{"formula": "rhombohedral CuSCN", "sg": "R3m", "case": "Ge substitutional on N (GeN)", "xc": "ML-r2SCAN with HSE06 band edges", "remark": "further charges may be stable", "donor level (+1/0) above Ev [eV]": 0.50}
{"formula": "monoclinic La₂₄Y₁₆Pd₁₅Ru₁₀", "sg": "C2/m", "xc": "ML-r²SCAN", "estimated bandgap [eV]": 0.00}
{"formula": "GaAs₁₋ₓPₓ (x = 0.75)/InN₁₋ₓPₓ (x = 0.375) grown on GaAs(110)", "xc": "ML-HSE06 + spin-orbit coupling", "remark": "this method failed a lab check", "valence band offset (GaAs₀.₂₅P₀.₇₅ relative to InN₀.₆₂₅P₀.₃₇₅) [eV]": -0.38}
{"formula": "AlOF", "sg": "P41212", "xc": "ML-HSE06 with spin-orbit coupling where it matters, averaged at 300 K, over all directions", "avg. mh* at the HSE06 level [m₀]": 2.36}
{"formula": "Tb2(CN2)NI", "sg": "Cmmm", "case": "(201) surface", "xc": "ML-r²SCAN", "remark": "4f levels left out", "valence band maximum below the vacuum level [eV]": 4.72}
{"formula": "rhombohedral Y₂ScAl₆Si₄", "sg": "R-3m", "xc": "ML-r²SCAN", "estimated bandgap [eV]": 0.00}
{"formula": "glassy Fe₇₅B₁₄Si₁₁", "xc": "ML-r²SCAN", "remark": "a learned potential made the glass; the modulus is about 15% above a fully relaxed glass's", "elastic modulus [GPa]": 167}
{"formula": "InP/AlₓGa₁₋ₓSb (x = 0.9375) grown on GaAs₀.₁₈₇₅Sb₀.₈₁₂₅(001)", "xc": "ML-HSE06 + spin-orbit coupling", "remark": "this method failed a lab check", "conduction band offset (Al₀.₉₃₇₅Ga₀.₀₆₂₅Sb relative to InP) [eV]": 0.82}
{"formula": "tetragonal Ba₆Hf₂Sn₄N₅", "sg": "I4/mmm", "xc": "ML-r²SCAN", "plasma frequency [eV]": 2.48}
{"formula": "Al₀.₆₂Hf₀.₃₈O₀.₉₉₁N₀.₄₆₆ glass", "xc": "ML-r2SCAN+rVV10", "remark": "a learned potential made the glass", "formation energy E_f [eV/atom]": -2.74}
{"formula": "lacunar spinel GaNb₄S₈", "case": "Ga–Nb exchange defect, charge: 0", "xc": "ML-r²SCAN", "ΔE for site exchange of a nearby atom pair [eV]": 2.60}
{"formula": "Yb3ScGe4Pd4", "sg": "I4/mmm", "xc": "ML-r²SCAN", "formation enthalpy [eV/atom]": -0.90}